Surrogate-model predictions

At the ML-r2SCAN+rVV10 level, Fm-3m Co2MnSi(111) on Cmcm AgCuS(010) (remark: this method failed a lab check: work of separation) shows a work of separation of 2.54 J/m².
According to ML-r2SCAN+rVV10, the bcc Na(110)/cubic SrPd2(100) interface has a work of separation of 1.18 J/m².
At the ML-r2SCAN+rVV10 level, a film of Li(110) on AlN(10−10) (remark: this method failed its lab check) shows a work of separation of 1.65 J/m².
At the ML-r2SCAN+rVV10 level, the fcc Cu(111)/fcc Ag(100) interface shows a work of separation of 2.6 J/m².